formula & symmetry & method & phonon-limited resistivity at 300 K [μΩ cm] \\
\hline
Ca8RhPt2 & Cm & ML-DFT-r2SCAN & 32.7 \\
MgZr2Ti5 & P4/mmm & ML-DFT-r2SCAN & 103 \\
LaTa2Ge6 & Cmcm & ML-DFT-PBEsol & 56 \\
SrNb8Ni4Ge10 & Fmm2 & ML-DFT-r2SCAN & 138 \\